Estimates for ideal, clean interfaces

tantalum disilicide (0001)/Ni<sub>3</sub>Ge (111) | ML-predicted r2SCAN+rVV10 | work of separation: 4.88 J/m²
ZrRu (100)/iron(II) fluoride (110) | ML-predicted r2SCAN+rVV10 (remark: this method failed a lab check: work of separation) | work of separation: 3.01 J/m²
Pt<sub>2</sub>B (0001)/dititanium oxide (0001) | ML-predicted r2SCAN+rVV10 | work of separation: 6.01 J/m²
zinc (0001) on top of rhenium diboride (10−10) | ML-predicted r2SCAN+rVV10 (remark: this method has passed no lab check, and failed one on pairs that react) | work of separation: 2.76 J/m²
BaCu<sub>2</sub>O<sub>2</sub> (001)/strontium pyrotantalate (010) | ML-predicted r2SCAN+rVV10 | work of separation: 0.9 J/m²
InGaO<sub>3</sub> (11-20)/copper aluminum diselenide (101) | ML-predicted r2SCAN+rVV10 | work of separation: 1.42 J/m²
Immm CsO(011) on Pna21 ZnSiN2(100) | ML-predicted r2SCAN+rVV10 | work of separation: 0.55 J/m²
Fm-3m Rh(111) on F-43m InP(111)B | ML-predicted r2SCAN+rVV10 (remark: this method failed a lab check: work of separation) | work of separation: 3.7 J/m²
zirconium monosulfide (001)/Sr<sub>4</sub>P<sub>2</sub>O (001) | ML-predicted r2SCAN+rVV10 (remark: this method failed a lab check: work of separation) | work of separation: 0.41 J/m²
F-43m ZnS(110) on C2/m MnPS3(001) | ML-predicted r2SCAN+rVV10 | work of separation: 0.2 J/m²
niobium phosphide (103)/Ti<sub>2</sub>AlN (10-10) | ML-predicted r2SCAN+rVV10 | work of separation: 2.09 J/m²
Li(110) on Ti-ended Ti2SnC(0001) (211 MAX structure) | ML-predicted r2SCAN+rVV10 (remark: this method has passed no lab check, and failed one on pairs that react) | work of separation: 2.04 J/m²